Within ML-r2SCAN meta-GGA, Y2Nb3In6Ag3O21 in #63 is found to have an electron effective mass of 0.47 m_e.

Within ML-r2SCAN meta-GGA, Ca9Al3ZnAgP10 in #216 is found to have an electron effective mass of 0.54 m_e.